Rough figures, taken from calculations and perturbed at random

approximate HSE06 run on zinc-blende SiC, vacant C site beside substitutional N on the C sublattice finished: 0/-1 charge-state transition energy above the VBM = 2.76 eV
approximate HSE06 run on wurtzite GaN, complex of Sn on the Ga site and a vacant Ga site finished: transition level above valence band (0/-1) = 1.81 eV